formula; space group; case; method; result
K3NiNp2O9; P-3m1; neutral O vacancy, O-rich; ML-r²SCAN+U; formation energy 1.48 eV
tetragonal ScCu7P2 (103); I4/mmm, no. 139; -; ML-RPBE; adsorption energy of N by RPBE 0.07 eV